Rough figures, taken from calculations and perturbed at random.

With the approximate HSE06 + SOC functional, the conduction band offset Ec(In0.375Ga0.625As0.6875Sb0.3125) − Ec(In0.8125Ga0.1875As) for In0.8125Ga0.1875As/In0.375Ga0.625As0.6875Sb0.3125 on InP(001) works out to about 0.23 eV.
According to approximate HSE06, the migration energy along [0 0 1] for interstitial vanadium diffusion in rutile TiO2 (P42/mnm, no. 136, q=+5) (remark: In r2SCAN a form with the displaced host atom further from the guest, or the host further rearranged, lies up to 0.3 eV below the lowest compact form) equals 0.3 eV.
In the case of a fluorine dopant on an oxygen site neighboring a vacant oxygen site in sapphire (Al2O3), the (+/0) thermodynamic transition level above the valence band edge from approximate r²SCAN is about 6.10 eV.
At the approximate HSE06 level, the association energy for (Mg_{Al}-N_{O})⁺ formed from Mg_{Al}⁻ + N_{O}²⁺ (positive = bound) for Mg on Al's site next to N on O's site in rhombohedral LaAlO3 (R-3c) (remark: Mg_Al–N_O(+1) has rearranged away from the named sites; the host may rearrange around Mg_Al–N_O(+1); the host may rearrange around N_O(+2)) is 1.13 eV.
The entry for a nitrogen dopant on an oxygen site neighboring a niobium dopant on a zirconium site in baddeleyite (ZrO2) records the approximate HSE06 (0/-) thermodynamic transition level below the conduction band edge as 1.19 eV.
The approximate r²SCAN+rVV10 with HSE06 band edges number for the conduction band offset Ec(InOCl) − Ec(BiOCl) of monolayer InOCl stacked on monolayer BiOCl is about 0.99 eV.
The approximate r²SCAN+rVV10 with HSE06 band edges data give the conduction band offset Ec(BaSi2O5) − Ec(RbLuO2) for Pnma BaSi2O5 (100) on R-3m RbLuO2 (10-14) as -0.26 eV.
If approximate HSE06 is used for Cl on Se's site next to O on Se's site in 2H-WSe2 (P63/mmc), the resulting association energy for neutral pair from neutral constituents (positive = bound) is 0.3 eV.
For reference, the approximate HSE06 + SOC electron barrier height shift for the Sb-doped a-Ti0.50(Si,Ge)0.50/Si0.5Ge0.5 contact (wide sample 1, dopant on Si site 1 in plane 2, coordination: 3 Ge + 1 Si) is -0.24 eV.
The table lists the approximate r²SCAN change in the band discontinuities ΔEv and ΔEc (In0.5Ga0.5As minus InP) for scandium substituted for gallium or indium at the interface between In0.5Ga0.5As and the InP(001) substrate (incorporated dose: 1.43x10^14 at/cm2) as about -0.02 eV.
Evaluating the electron barrier height shift for a substitutional antimony impurity at the amorphous-Pt0.50Si0.50-on-Si contact (sample 1, atomic plane 1, Si site 4, first shell of 1 Pt and 3 Si) with approximate r²SCAN (VASP, relaxed) gives about -0.38 eV.
Modelling the Si0.5Ge0.5/Si(111) heterojunction with Sb on an interfacial Ge or Si site (incorporated dose: 0.65x10^14 at/cm2) (remark: the alloy is an ordered stand-in) with approximate r²SCAN, one finds that the segregation energy from bulk Si is 0.1 eV.
Using approximate r²SCAN (Ansatz, on VASP's structure), we find that the segregation energy relative to the bulk for a substitutional antimony impurity at the amorphous-Co0.50Si0.50-on-Si contact (sample 1, atomic plane 2, Si site 2, first shell of 1 Co and 4 Si) is -0.8 eV.
Going by approximate r²SCAN (VASP, relaxed, spin orbit: False), the segregation energy relative to the bulk for a substitutional indium impurity at the amorphous-Ti0.50Si0.50-on-Si contact (sample 9, atomic plane 2, Si site 2, first shell of 2 Ti and 4 Si) should be -1.21 eV.
